Estimates for ideal, clean interfaces

Compound & Theory & Remark & Separation work [J/m²] \\
\hline
trigonal Ta$_2$C(01$\bar{1}$1) on top of cubic GaAs(100) & estimated r²SCAN+rVV10 & this method failed a lab check: work of separation & 2.47 \\